Properties predicted by machine learning for known or invented materials:

* Rh3Bi (space group Pnma), Rh and Bi on each other's sites, charge: 0: ML-r2SCAN total energy change on exchanging the positions of two nearby atoms 1.8 eV
* ordered SiTe1.25Se0.75 (space group #82), Si–Te antisite pair, charge: 0: ML-r2SCAN total energy change on exchanging the positions of two nearby atoms 3.3 eV
* Sr3Lu2O6 (space group #139), Lu–Sr antisite pair, charge: 0: ML-r2SCAN total energy change on exchanging the positions of two nearby atoms 1.4 eV
* YHf2Rh3 (space group P4/mmm), Y and Rh on each other's sites, charge: 0: ML-r2SCAN total energy change on exchanging the positions of two nearby atoms 3.0 eV
* AgHg2InTe4 (space group #121), Ag–Hg antisite pair, charge: 0: ML-r²SCAN+rVV10 total energy change on exchanging the positions of two nearby atoms 0.1 eV
* CoAl5 (space group Pmma), Al and Co on each other's sites, charge: 0: ML-r2SCAN total energy change on exchanging the positions of two nearby atoms 1.8 eV
* Ir3Si4 (space group #62), Ir–Si antisite pair, charge: 0: ML-r2SCAN total energy change on exchanging the positions of two nearby atoms 2.4 eV
* Ti2PSe2 (space group #164), P–Se antisite pair, charge: 0: ML-r2SCAN total energy change on exchanging the positions of two nearby atoms 1.4 eV
* MnPdSi (space group #189), Mn–Pd antisite pair, charge: 0: ML-r2SCAN total energy change on exchanging the positions of two nearby atoms 0.5 eV
* Fe4Sn3B2 (space group #123), Sn–Fe antisite pair, charge: 0: ML-r2SCAN total energy change on exchanging the positions of two nearby atoms 2.4 eV
* Ac2Nb2InNiAu (space group #1), Au–Ni antisite pair, charge: 0: ML-r2SCAN total energy change on exchanging the positions of two nearby atoms 0.4 eV
* OOsP (space group #189), Os–O antisite pair, charge: 0: ML-r2SCAN total energy change on exchanging the positions of two nearby atoms 4.8 eV